Estimated by a model fitted to DFT

Fm-3m TiN(100) on I4/mmm Ba3In2O6(001) | ML-r²SCAN+rVV10 (remark: this method failed a lab check: work of separation) | work of separation: 1.41 J/m²
RuAl (110)/ZrSiO4 (100) interface | ML-r²SCAN+rVV10 (remark: this method failed a lab check: a work of adhesion's change between two substrates) | work of separation: 1.08 J/m²
tetragonal Dy2O2Te (102)/cubic ZnS (100) interface | ML-r²SCAN+rVV10 | work of separation: 0.91 J/m²
D03 Fe3Si (110)/orthorhombic PrScO3 (001) interface | ML-r²SCAN+rVV10 (remark: this method failed a lab check: work of separation) | work of separation: 1.9 J/m²
Pmmn TaNi3(001) on P63mc GaN(11-20) | ML-r²SCAN+rVV10 (remark: this method failed a lab check: work of separation) | work of separation: 2.41 J/m²
cubic PbTe (110)/cubic Ca3SnO (110) interface | ML-r²SCAN+rVV10 | work of separation: 1.24 J/m²
cubic TiC (100)/monoclinic SrBi2O4 (100) interface | ML-r²SCAN+rVV10 (remark: this method failed a lab check: work of separation) | work of separation: 0.56 J/m²
chalcopyrite-type CuPN2 (101)/stannite-type Cu2CdGeTe4 (001) interface | ML-r²SCAN+rVV10 | work of separation: 1.55 J/m²
Cr (110)/ZrC (001) interface | ML-r²SCAN+rVV10 (remark: this method has passed no lab check, and failed one on pairs that react) | work of separation: 3.28 J/m²
SnSe (100) [Pnma]/chalcopyrite AgInTe2 (110) interface | ML-r²SCAN+rVV10 | work of separation: 0.27 J/m²
face-centered cubic Pt (100)/monoclinic As2Te3 (100) interface | ML-r²SCAN+rVV10 (remark: this method failed a lab check: work of separation) | work of separation: 2.76 J/m²
δ-TaNi3 (001)/orthorhombic SrCaSi (001) interface | ML-r²SCAN+rVV10 (remark: this method failed a lab check: work of separation) | work of separation: 2.49 J/m²
cubic TaIr3 (100)/orthorhombic NbB (111) interface | ML-r²SCAN+rVV10 | work of separation: 5.92 J/m²
C15 PrPt2 (110)/cubic Li2Te (110) interface | ML-r²SCAN+rVV10 (remark: this method failed a lab check: work of separation) | work of separation: 1.13 J/m²
Fm-3m Rh(111) on Cmce Ga(001) | ML-r²SCAN+rVV10 | work of separation: 3.7 J/m²
full-Heusler Co2FeSi (111)/A15 W (110) interface | ML-r²SCAN+rVV10 | work of separation: 5.81 J/m²
body-centered cubic V (110)/orthorhombic Zr2Se (010) interface | ML-r²SCAN+rVV10 | work of separation: 3.5 J/m²
Pt(111) on Al-ended Nb2AlC(0001) (211 MAX structure) | ML-r²SCAN+rVV10 (remark: this method has passed no lab check, and failed one on pairs that react) | work of separation: 5.16 J/m²
hexagonal InN (11-20)/cubic CrN (100) interface | ML-r²SCAN+rVV10 | work of separation: 1.68 J/m²
trigonal Sc2C (0001)/trigonal CaZn2As2 (0001) interface | ML-r²SCAN+rVV10 (remark: this method failed a lab check: work of separation) | work of separation: 2.08 J/m²
P21/m TiS3(001) on P21/c Ba3As14(010) | ML-r²SCAN+rVV10 | work of separation: 0.21 J/m²
hexagonal Pm (0001)/hexagonal Zr5Si3 (10-11) interface | ML-r²SCAN+rVV10 | work of separation: 2.32 J/m²
R-3m KTbS2(10-14) on P4/nmm BiOF(001) | ML-r²SCAN+rVV10 | work of separation: 0.51 J/m²
K(110) on KCl(110) (rock salt structure) | ML-r²SCAN+rVV10 (remark: this method failed a lab check: a work of adhesion's change between two substrates) | work of separation: 0.32 J/m²